## cubic Zr-V-Ni compound ZrVNi4 in F-43m, #216
ML-r²SCAN results
modulus of rigidity (G): 94 GPa

## monoclinic H2 Sb5 in C2/c, #15, (11-2) surface plane
ML-RPBE results
electron work function: 4.16 eV